| compound | space group | system | method | result |
|---|---|---|---|---|
| Sc4GaN2 (scandium gallium nitride) | Cmcm | (130) slab | an ML model of the study of adsorption in HSE06 (starting from r2SCAN's structures) | adsorption energy of Cl by HSE06 -3.06 eV |
| Ta4GaP (tantalum gallium phosphide) | P4/mcc | (111) slab | ML-RPBE | adsorption energy of O by RPBE -2.35 eV |
| Hf2CrSi2 (hafnium chromium silicide) | C2/m | (10-1) slab | an ML model of the study of adsorption in HSE06+D4 (starting from r2SCAN's structures) | adsorption energy of O by HSE06+D4 -2.51 eV |
| Tb3GaCu12O20 (terbium gallium copper oxide) | P21/c | (001) slab | ML-RPBE | adsorption energy of H by RPBE -1.51 eV |
| BiRhSe (bismuth rhodium selenide) | P213 | (100) slab | an ML model of the study of adsorption in HSE06+D4 (starting from r2SCAN+rVV10's structures) | adsorption energy of O by HSE06+D4 1.58 eV |
| BaCrN2 (barium chromium nitride) | I-42d | (001) slab | ML-RPBE | adsorption energy of OH by RPBE -1.50 eV |
| GaP | P63mc | (10-10) surface | ML-BEEF-vdW, on RPBE's structures | adsorption energy of O by BEEF-vdW 0.64 eV |
| Fe5B2 (iron boride) | Cmmm | (021) slab | an ML model of the study of adsorption in HSE06+D4 (starting from r2SCAN's structures) | adsorption energy of H by HSE06+D4 -0.92 eV |
| Ge9N7Y8 | Pm | (001) slab | ML-r2SCAN | adsorption energy of H by r2SCAN -0.46 eV |
| Co-Ir compound Co3Ir | Fm-3m | (110) slab | ML-RPBE | adsorption energy of C by RPBE 1.72 eV |
| Ti3Co2Ga3 | Cmcm | (010) surface | ML-RPBE | adsorption energy of CO by RPBE -1.54 eV |
| Co-Ni-Ag compound CoNi6Ag | P4/nmm | (001) slab | ML-RPBE | adsorption energy of H by RPBE 0.03 eV |